Surrogate-model predictions

Task: estimate the ML-predicted r²SCAN+rVV10 result for Rb2PbCl6(110) grown on Ba3W2O9(01-12).
Answer: work of separation 0.2 J/m^2

Q: What does ML-predicted r²SCAN+rVV10 give for LiPd(10-11) grown on Co2Si(101)?
A: The work of separation is 3.1 J/m^2.

Q: What does ML-predicted r²SCAN+rVV10 give for P21212 Pd7Se4(010) on Fm-3m KI(100) (remark: this method failed a lab check: work of separation)?
A: The work of separation is 0.6 J/m^2.

Q: What does ML-predicted r²SCAN+rVV10 give for TlF(100) grown on HgCdO2(11-1)?
A: The work of separation is 0.4 J/m^2.

Task: estimate the ML-predicted r²SCAN+rVV10 result for TiAl(001) grown on WSe2(0001) (remark: this method failed a lab check: work of separation).
Answer: work of separation 1.7 J/m^2

Task: estimate the ML-predicted r²SCAN+rVV10 result for ZrIr3(100) grown on BiI3(01-12) (remark: this method failed a lab check: work of separation).
Answer: work of separation 2 J/m^2

Task: estimate the ML-predicted r²SCAN+rVV10 result for TaB2(10-11) grown on FeNi3(110).
Answer: work of separation 3.8 J/m^2

Q: What does ML-predicted r²SCAN+rVV10 give for Pd(111) on Ta-ended TaN(0001) (ε-TaN structure) (remark: this method has passed no lab check, and failed one on pairs that react)?
A: The work of separation is 5.7 J/m^2.